Estimates, from a fitted model

Columns: ML-estimated electrical resistivity [μΩ·cm]; ML-estimated Debye temperature [kelvins]
CoTa4S8, 300 302
Al1 Hf4 N3, 102 420
Hf2GePd, 99 272
K0.4Mo6Na1.4Se6, 130 206
Mg1 Si1, 43.7 515
Ca1 Ge3 Mn3, 190 361
Fe2 P2 Rb1 (#139), 156 330
Eu1 Ga1 Rh1, 68 209
Eu1 P2 Sb2, 199 216
Ga3 Ir1 Sr2, 92 236
Zr7B4 (C2/m), 50 417
Zr0.95Hf0.05, 49.9 271
Ba1 Cr1 Se3, 411 204
CaCo12Ge8, 105 426
Bi1 La1 Y1, 181 194
Nb0.03Be0.97B2, 18.0 1295
BiNi3N, 68 248
Ge2 Pb1 Yb2, 66 188
Ag3 F11 Ge9 Mn1 Nb15, 138 323
Sc3Sb7, 65 253
CoIrO2 (R-3m), 9.6 378
Zn2SnMo2, 77 347
B2 Co5 Sb1 (#140), 74 412
Au9 Eu2 Mg3 Sb7, 83 164
Fe2 Pr1 Sn2, 190 260
platinum carbide (PtC), 57 319
La2 P1, 130 250
Fe3CoB4, 100 709
Cr1 Ga4 Pr1, 75 309
Lu4Ni3Pt10, 34.8 264
Hg4 Yb3, 41.2 145
Fe8 Nd21 Rh12 Sb7, 174 207